Crystal & Functional & Remark & E [GPa] \\
\hline
amorphous Te85Al15 oxide & ML-r2SCAN+rVV10 & a learned potential made the glass & 47.8 \\
amorphous Si-B-Ca-O-N (cation ratio Si:B:Ca = 57:36:7, N/(N+O) = 0.26) & ML-r2SCAN+rVV10 & a learned potential made the glass & 78 \\
amorphous In–Ag–Ge–S (25 at.% In, 14 at.% Ag, 31 at.% Ge and 30 at.% S) & ML-r2SCAN+rVV10 & a learned potential made the glass & 49.6 \\
amorphous Si$_{0.61}$P$_{0.29}$W$_{0.1}$O$_x$ & ML-r2SCAN+rVV10 & a learned potential made the glass & 56 \\